compound  symmetry  functional  daylight transmittance of a 10 nm film [%]
Ca2Y7  Cmcm  ML-r²SCAN  31.2
La-Ir-Al-Y compound La₂Ir₄AlY₃  #115  ML-r²SCAN  23.1